Surrogate-model predictions

Si on O's site next to interstitial Ni in monoclinic HfO2 [P21/c] was studied in ML-predicted HSE06 (remark: shallow levels aren't counted), where its transition level above valence band (+1/0) equals 3.01 eV.

The (Fe_La–N_O) defect complex in hexagonal La₂O₃ was studied in ML-predicted HSE06 (remark: shallow levels aren't counted), where its transition level above valence band (+5/+4) equals 1.12 eV.

Ge on Ga's site next to Nb on Ga's site in wurtzite GaN [P63mc] was studied in ML-estimated HSE06 (remark: shallow levels aren't counted), where its transition level above valence band (+3/+2) equals 1.61 eV.

Within surrogate HSE06, the (C_Ga–K_Ga) defect complex in monoclinic Ga₂O₃ (remark: shallow levels aren't counted) is found to have a transition level above valence band (0/-1) of 1.56 eV.

The (Ba_Ge–Mg_Ge) defect complex in α-quartz GeO₂ was studied in estimated HSE06 (remark: shallow levels aren't counted), where its transition level above valence band (-1/-2) equals 3.32 eV.

The (Li_Al–Clᵢ) defect complex in zinc-blende AlAs [#216] was studied in ML-predicted HSE06 (remark: shallow levels aren't counted), where its transition level above valence band (-1/-3) equals 2.06 eV.

Within ML-predicted HSE06, Ge on Hf's site next to Re on Zr's site in HfZrO4 [Pc] (an ordered alloy) (remark: shallow levels aren't counted) is found to have a transition level above valence band (-2/-3) of 4.77 eV.

Within ML-predicted HSE06, the (C_Zn–Hf_Zn) defect complex in wurtzite ZnO [#186] (remark: shallow levels aren't counted) is found to have a transition level above valence band (+2/+1) of 2.24 eV.

Within ML-estimated HSE06, the (Mg_Al–W_Al) defect complex in rhombohedral LaAlO₃ (remark: shallow levels aren't counted) is found to have a transition level above valence band (0/-1) of 4.63 eV.

Within ML-predicted HSE06, the (C_Al–Crᵢ) defect complex in corundum (Al₂O₃) (remark: shallow levels aren't counted) is found to have a transition level above valence band (+3/+2) of 3.05 eV.

Within ML-HSE06, the (F_C–Niᵢ) defect complex in 4H-SiC [#186] (remark: shallow levels aren't counted) is found to have a transition level above valence band (+1/0) of 2.26 eV.

The (C_Se–Liᵢ) defect complex in cubic ZnSe was studied in estimated HSE06 (remark: shallow levels aren't counted), where its transition level above valence band (0/-1) equals 0.62 eV.

Within ML-HSE06, In on Zr's site next to Se on O's site in monoclinic ZrO2 [P21/c] (remark: shallow levels aren't counted) is found to have a transition level above valence band (+1/-1) of 1.91 eV.

Na on W's site next to interstitial H in 2H-WS2 [P63/mmc] was studied in ML-predicted HSE06 (remark: shallow levels aren't counted), where its transition level above valence band (0/-1) equals 0.3 eV.

N on O's site next to interstitial Be in bixbyite In2O3 [Ia-3] was studied in ML-estimated HSE06 (remark: shallow levels aren't counted), where its transition level above valence band (+4/+3) equals 0.75 eV.

Within ML-estimated HSE06, the (As_Ga–Sn_Ga) defect complex in zinc-blende GaAs (remark: shallow levels aren't counted) is found to have a transition level above valence band (+2/+1) of 0.49 eV.